Within ML-HSE, Pb₃HfS₂Cl₆ (#14) is found to have an electronic contribution to the dielectric constant of 4.86.

Antisite zinc on the indium sublattice in AgZn₂InSe₄ (#121) (in the growth that favours it most) was studied in ML-r2SCAN with HSE06 band edges (remark: further charges may be stable), where its defect formation energy at mid-gap equals 0.25 eV.

Within ML-r²SCAN, a (100)-oriented surface of Li₂Ga₃SbO₈ (#212) (from the bulk band edges) is found to have an ionization energy of 7.12 eV.

Within ML-r²SCAN, a (010)-oriented surface of Ge₅Se₆ (#12) is found to have a vacuum work function of 5.01 eV.

Rb₄PdP₂S₈ (#2) was studied in ML-r2SCAN+rVV10, where its modulus of elasticity in shear equals 8.3 GPa.

Within ML-r2SCAN+rVV10, amorphous Si70B30 oxynitride with 39% N (remark: a learned potential made the glass) is found to have an E-modulus of 107 GPa.

A (001)-oriented surface of Nb₂Rh₉Zn (#123) was studied in ML-r²SCAN, where its vacuum work function equals 4.51 eV.

Within ML-GGA-PBEsol, Ca9Zn3Ga2Si10 (Pm) is found to have a modulus of elasticity in shear of 41.3 GPa.

Within ML-r2SCAN+rVV10, α-In₂Se₃ monolayer (tetrahedral In down) on a TiC(100) electrode is found to have a Wad (unrelaxed) of 0.34 J/m².

amorphous Ta0.8Pr0.2O2.3 on 4H-SiC was studied in ML-r2SCAN with hybrid band edges (remark: a learned potential made the glass; this method failed a lab check; 4f levels left out), where its CBO (barrier for electrons) equals 0.36 eV.

Nitrogen replacing oxygen in Sr₂TmNbO₆ (#44) was studied in ML-r2SCAN with HSE06 band edges (remark: further charges may be stable; 4f levels left out), where its E(0/-1) - E_VBM equals 1.75 eV.

the PbHfO₃/SrZrO₃ interface, pseudomorphic on PbHfO₃(001) was studied in an ML model of a dielectric-dependent hybrid with spin–orbit coupling (remark: this method failed a lab check), where its CBO (second layer relative to the first layer) equals 1.20 eV.

NaTi(CO3)(PO4) (P21) was studied in ML-HSE, where its estimated energy gap equals 4.51 eV.

tetragonal BaWO₄(001) covered by hexagonal Zr(101̄0) was studied in ML-r2SCAN+rVV10 with HSE06 band edges (remark: this method failed a lab check), where its electron Schottky barrier equals 1.09 eV.

Within ML-r2SCAN, quasi-harmonic to first order, Nd₄In₃Sb₁₂ (#220) is found to have a direction-averaged linear expansion coefficient αL(300 K) computed with the r2SCAN functional of 14.1 ×10⁻⁶ K⁻¹.

Within ML-r2SCAN+U, WP2O7 (P21) is found to have a me* of 6.2 m₀.